Estimates for ideal, clean interfaces

Task: estimate the ML-r2SCAN+rVV10 result for a tetragonal CuAl2(101)/rhombohedral HgIn(01-12) stack.
Answer: work of separation 1.47 J/m²

Task: estimate the ML-r2SCAN+rVV10 result for P63/mcm Hf5Ge3(10-11) on Fm-3m PtIn2(111).
Answer: work of separation 2.34 J/m²

Task: estimate the ML-r2SCAN+rVV10 result for a cubic CoSi(100)/P-AuBr(001) stack (remark: this method failed a lab check: work of separation).
Answer: work of separation 0.68 J/m²

Q: What does ML-r2SCAN+rVV10 give for a Heusler Co2FeSi(100)/half-Heusler TmNiSb(100) stack (remark: this method failed a lab check: work of separation)?
A: The work of separation is 3.22 J/m².

Task: estimate the ML-r2SCAN+rVV10 result for a cubic NdB6(111)/hexagonal Pt2Si3(0001) stack.
Answer: work of separation 2.01 J/m²

Q: What does ML-r2SCAN+rVV10 give for Pnma NiSi(111) on P-6m2 LiPd(10-10)?
A: The work of separation is 3.33 J/m².

Q: What does ML-r2SCAN+rVV10 give for a tetragonal AlInAs2(112) [zincblende (110)]/orthorhombic SrZnO2(001) stack?
A: The work of separation is 1.69 J/m².

Task: estimate the ML-r2SCAN+rVV10 result for a rhombohedral Th3N4(01-15)/tetragonal Ag2BaGeS4(100) stack.
Answer: work of separation 0.72 J/m²

Task: estimate the ML-r2SCAN+rVV10 result for a Ni(111)/TiO2(100) (rutile type) stack (remark: this method failed a lab check: a work of adhesion's change between two substrates).
Answer: work of separation 1.05 J/m²

Task: estimate the ML-r2SCAN+rVV10 result for Cmcm ScGe(001) on P-3m1 Ta2C(10-10).
Answer: work of separation 3.54 J/m²

Task: estimate the ML-r2SCAN+rVV10 result for Fm-3m Th(100) on Fm-3m Au(100).
Answer: work of separation 3.54 J/m²

Task: estimate the ML-r2SCAN+rVV10 result for Fm-3m Ir(111) on P6/mmm La10Si8O3(10-10).
Answer: work of separation 3.9 J/m²